amorphous Ta$_{0.7}$Si$_{0.3}$Se$_{2.35}$ on a 4H-SiC substrate
functional: ML-r2SCAN with hybrid band edges
remark: a learned potential made the glass; this method failed a lab check
electron barrier: 0.55 eV

junction between MgS$_{1-x}$Se$_{x}$ (x = 0.6875) and CdSe on a (001) ZnTe substrate
functional: ML-HSE06+SOC
remark: this method failed a lab check
electron barrier from the first layer into the second: -1.32 eV

monoclinic SrGdSi$_{4}$N$_{7}$ (space group C2/c, monoclinic)
functional: ML-r2SCAN
formation energy: -1.46 eV/atom

amorphous Te-As-S-Ga-Ge (32 at.% As, 18 at.% S, 9 at.% Ga and 7 at.% Ge, balance Te)
functional: an ML model of a learned potential
density: 4.71 g/cm³

amorphous hafnium niobium oxide (Hf$_{0.86}$Nb$_{0.14}$O$_{2.07}$)
functional: ML-r2SCAN with HSE06's shift
remark: a learned potential made the glass; this method failed a lab check
predicted Tauc gap: 4.44 eV

MgPuO4 (space group P21/c)
functional: ML-r2SCAN+U and HSE06
electronic permittivity: 4.76

LaSr on amorphous Al2O3
functional: ML-r2SCAN
remark: a learned potential made the glass; this method failed a lab check
effective work function: 3.30 eV

BiScO3/Ba0.5Pb0.5Zr0.5Ge0.5O3 on YInO3(001)
functional: an ML model of a dielectric-dependent hybrid+SOC
remark: this method failed a lab check
electron barrier from the first layer into the second: 0.55 eV

cubic PbZn$_{11}$S$_{12}$ (space group I-43d, cubic)
functional: ML-r2SCAN+rVV10
shear modulus: 29.8 GPa

Cr4(CO4)(TiO4)3 (space group Cm)
functional: ML-vdW-DF-cx
predicted band gap: 0.36 eV

tetragonal HfScTaRu$_{3}$ (space group P4/mmm, tetragonal)
functional: ML-r2SCAN
bulk modulus: 212 GPa

orthorhombic Li$_{4}$Sm$_{4}$Er$_{3}$TmZn$_{4}$ (space group Pccm, orthorhombic), neutral missing Li atom (V$_\text{Li}$), lithium-rich environment
functional: ML-r2SCAN
formation energy: 0.75 eV